Machine-learning estimates, not calculations

cubic Y2O3 [Ia-3], Nb on Y's site next to S on O's site by estimated HSE06 (remark: shallow levels aren't counted) -> (0/1-) CTL below the CBM 0.25 eV
cubic indium sesquioxide, Na–N defect pair (Na_In–N_O) by surrogate HSE06 (remark: shallow levels aren't counted) -> (1+/0) CTL below the CBM 0.3 eV
GaN (gallium(III) nitride), Ta–Si defect pair (Ta_Ga–Si_Ga) by estimated HSE06 (remark: shallow levels aren't counted) -> (3+/2+) CTL below the CBM 1.15 eV
zircon-type hafnium orthosilicate, W–Al defect pair (W_Hf–Al_Hf) by estimated HSE06 (remark: shallow levels aren't counted) -> (0/1-) CTL below the CBM 3.24 eV
alpha-quartz silicon dioxide [P3₂21, #154], Zn–Ge defect pair (Zn_Si–Ge_Si) by estimated HSE06 (remark: shallow levels aren't counted) -> (1+/0) CTL below the CBM 7.27 eV
baddeleyite (zirconium oxide), Si–As defect pair (Si_Zr–As_O) by ML-estimated HSE06 (remark: shallow levels aren't counted) -> (5+/3+) CTL below the CBM 3.36 eV
β-Si3N4 [P63/m], C on N's site next to S on N's site by ML-predicted HSE06 (remark: shallow levels aren't counted) -> (2+/1+) CTL below the CBM 5.05 eV
rutile stannic oxide [P4₂/mnm, #136], Be–Zn defect pair (Beᵢ–Zn_Sn) by ML-estimated HSE06 (remark: shallow levels aren't counted) -> (2+/1+) CTL below the CBM 2.83 eV
AlN (aluminium nitride), Mn–Mg defect pair (Mnᵢ–Mg_Al) by estimated HSE06 (remark: shallow levels aren't counted) -> (1+/0) CTL below the CBM 2.93 eV
AlAs (aluminium arsenide), P–Ge defect pair (P_Al–Ge_Al) by ML-HSE06 (remark: shallow levels aren't counted) -> (3+/2+) CTL below the CBM 1.36 eV
h-boron nitride [P6₃/mmc, #194], Sn–Mn defect pair (Sn_B–Mn_B) by surrogate HSE06 (remark: shallow levels aren't counted) -> (2+/1+) CTL below the CBM 4.96 eV
alpha-quartz germanium oxide [P3₁21, #152], Y–Be defect pair (Y_Ge–Be_Ge) by estimated HSE06 (remark: shallow levels aren't counted) -> (1-/2-) CTL below the CBM 1.9 eV
c-boron monoarsenide, F–C defect pair (Fᵢ–C_As) by surrogate HSE06 (remark: shallow levels aren't counted) -> (0/2-) CTL below the CBM 0.53 eV